Estimates, from a fitted model

Table. ML-estimated lattice parameter c [angstroms].
Sm0.1Er0.9Si1.67 (P6/mmm, hexagonal): 7.02
P41V8 (R-3, rhombohedral): 8.25
TbZnF6 (P42/m, tetragonal): 8.07
Gd0.95Ho0.05Al8SiGa4 (I4/mmm, tetragonal): 12.36
La3CoAlS7 (P63, hexagonal): 6.12
K2Cd3SnAs4 (P-3m1, trigonal): 13.38
Ba2SnGe2 (P4/mbm, tetragonal): 6.10
Tb2Pd2Sn (P4/mbm, tetragonal): 3.348
YbTm (R-3m, rhombohedral): 11.34
Ce5Si3 (P63/mcm, hexagonal): 7.01
Cs3Sb2Br2.66I6.34 (P-3m1): 9.95
La2Zn12Tl (P4/nbm, tetragonal): 6.77
SmAlFe (P6/mmm, hexagonal): 6.24
KSrCu2Fe2S6F (P63/m, hexagonal): 11.54
Ag0.8352Cd0.0928Na2.07YCl6 (R-3, rhombohedral): 19.68
LiCa3Sb5 (P63/mcm, hexagonal): 7.89
Cu3Sb0.94Sn0.06S4 (I-42m, tetragonal): 10.91
BaNaAs (P-62m): 4.569
AlTa3N2 (P63/mmc, hexagonal): 18.28
Cu2.1Cd0.624Mg0.416Ge0.48Si0.48Se4 (I-4, tetragonal): 11.29
RbAg4Se3 (P4/mmm): 8.89
Co4GePt3 (P4/mmm, tetragonal): 4.951
Mg3H7Os (P63/mmc, hexagonal): 9.80
Ba2ZnNi2(SO)2 (I4/mmm, tetragonal): 18.33